compound & space group & system & functional & surface energy [J/m2] \\
\hline
Ni2Zn (121) & Pnma & - & ML-r2SCAN meta-GGA & 1.8 \\
ScPtAlSi (10-1) & C2/m & - & ML-DFT (PBEsol) & 1.6 \\
Am7GeTa8O8N16 (111) & P1 & - & ML-r2SCAN meta-GGA & 1.5 \\
Ba7Au3 (0001) & P6_3mc & - & ML-r2SCAN meta-GGA & 0.4 \\
Au4Pd (013) & Immm & - & ML-r²SCAN+rVV10 & 1.4 \\
KHfS2 (01-18) & R-3m & - & ML-r²SCAN+rVV10 & 0.5 \\
LaLu(BO3)2 (120) & Pmc2_1 & - & ML-r2SCAN meta-GGA & 1.0 \\
CaCd2Sb2 & I4/mmm & (103) surface & ML-r²SCAN+rVV10 & 0.4 \\